Within ML-r2SCAN, Hf4W5Al [P4/mmm] is found to have an estimated band gap E_g of 0.0 eV.
Within ML-r2SCAN, Ba2 Se4 Th1 [Pbam] is found to have a low-frequency dielectric constant of 14.
Nb₂₁S₈ (110) on top of arsenic triselenide (010) was studied in ML-r2SCAN+rVV10 with HSE06 band edges (remark: this method failed a lab check), where its n-type Schottky barrier equals 1.2 eV.
Within ML-r2SCAN, Sr2TaO3N [Immm] is found to have a valence-band hole effective mass of 0.4 mₑ.
Within ML-r2SCAN+rVV10, the (101) surface of Zr6Nb2ZnCO22 [P2] is found to have a surface energy γ of 1.2 J m-2.
ThNiSn [F-43m] was studied in ML-r2SCAN+rVV10, where its valence-band hole effective mass equals 0.6 mₑ.
Cs4 Cu1 Sn2 Sr1 Te8 [Cc] (temperature: 300) was studied in ML-r2SCAN+rVV10, where its κ_L (avg., isotopically pure, 300 K, r2SCAN-BTE) equals 0.24 W/mK.
Within ML-HSE06 + spin-orbit coupling, the InₓAl₁₋ₓAs (x = 0.6875)–In₀.₂₅Al₀.₇₅As₀.₁₈₇₅Sb₀.₈₁₂₅ heterointerface on a (001) In₀.₇₅Al₀.₂₅As substrate (remark: this method failed a lab check) is found to have a conduction band step from the first layer to the second layer of 0.8 eV.
Pt3Sn(111) on LaScO3(010) (orthorhombic perovskite structure) was studied in ML-r2SCAN+rVV10 with HSE06 band edges, where its n-type Schottky barrier equals 3.7 eV.
Within ML-r2SCAN+rVV10, K2ThBr8 [C2/m] is found to have an electron effective mass m* of 7 mₑ.
Within ML-r2SCAN with HSE06 band edges, In on Sc's site in Sc2O3 [Ia-3] (remark: further charges may be stable) is found to have a (0/−) CTL above the VBM of 5.1 eV.
a (211)-oriented Cr2 Ge1 Ta5 surface [I4/mcm] was studied in ML-r2SCAN, where its surface energy γ equals 2.8 J m-2.
LaGa0.75Sc0.25O3/PbTi0.5Ge0.5O3 on KTaO3(001) was studied in an ML model of a dielectric-dependent hybrid + spin-orbit coupling (remark: this method failed a lab check), where its conduction band step from the first layer to the second layer equals -2.2 eV.
Within ML-HSE06, amorphous Al₀.₄₆Si₀.₃₆Y₀.₁₈OxNy (N/(N+O) = 0.07) (remark: a learned potential made the glass) is found to have an estimated band gap (tail states included) of 4.9 eV.
Within ML-r2SCAN, Mn5 Ru1 Ta6 [Immm] is found to have an ω_p of 4.2 eV.
Ba1 F6 La2 O2 Sr1 [R3m] was studied in ML-r2SCAN, where its formation energy from the elements equals -3.9 eV atom⁻¹.
Within ML-r2SCAN+rVV10, the rhodium (111)–dimolybdenum carbide (110) (ζ-Fe2N structure) interface (remark: this method failed a lab check) is found to have an interfacial work of separation of 4.7 J m-2.
Within ML-r2SCAN, a (110)-oriented Ni2 Pt6 Y1 surface [Cmcm] is found to have a workfunction of 4.8 eV.
Within ML-r2SCAN+rVV10, Pm-3m HoHg(110) on Cmc21 BaMgF4(010) (remark: this method failed a lab check) is found to have an interfacial work of separation of 0.8 J m-2.
Within ML-HSE06, O14 P5 Pr1 [P2₁/c] is found to have a high-frequency dielectric constant of 2.5.
Within ML-r2SCAN, BePd on AlP(001) is found to have an areal energy density of the interface of 0.9 J m-2.
rubidium telluride (110) on top of copper (100), coincidence cell 3 was studied in ML-r2SCAN+rVV10 (remark: this method failed a lab check), where its interfacial work of separation equals 0.9 J m-2.
R-3m Sr2NI(10-14) on Fm-3m BaS(100), fit 2 was studied in ML-r2SCAN+rVV10 with HSE06 band edges, where its valence band step from the substrate to the film equals 1.1 eV.
the platinum digermanide/cadmium selenide (0001̄) interface was studied in ML-r2SCAN, where its areal energy density of the interface equals 0.7 J m-2.